Surrogate-model predictions

formula; functional; remark; ideal work of separation (W_sep) [J/m²]
rock-salt TbAs(100)/hexagonal NbAu2(10-10) stack; surrogate r2SCAN+rVV10; -; 2.6
orthorhombic NiSi(001)/rhombohedral SrNiF6(11-20) stack; surrogate r2SCAN+rVV10; this method failed a lab check: work of separation; 3.2
orthorhombic PdGe(101)/trigonal Ti2O(01-11) stack; surrogate r2SCAN+rVV10; -; 2.8
P63/mmc Zr3Al3C5(0001) on Pm-3m Cu3Au(111); surrogate r2SCAN+rVV10; -; 2.7
cubic Ir(111)/cubic RuSi(100) stack; surrogate r2SCAN+rVV10; this method failed a lab check: work of separation; 4.5
R-3 MgTiO3(10-14) on I23 Bi12SiO20(110); surrogate r2SCAN+rVV10; -; 1
cubic TiIr3(110)/hexagonal MnAs(10-10) stack; surrogate r2SCAN+rVV10; -; 3.7
orthorhombic NiGe(011)/tetragonal LaCuOS(001) stack; surrogate r2SCAN+rVV10; this method failed a lab check: work of separation; 1.6